- aragonite-type PrBO3, Be at the B position: ML-r2SCAN with HSE06 band edges (remark: further charges may be stable; 4f levels left out) (0/-1) acceptor level above the valence band 1.23 eV
- Zr12Zn2SnGe3 in Pmm2, orthorhombic, neutral vacancy on the Zn sublattice, at the Zn-rich extreme: ML-r²SCAN defect formation energy 2.37 eV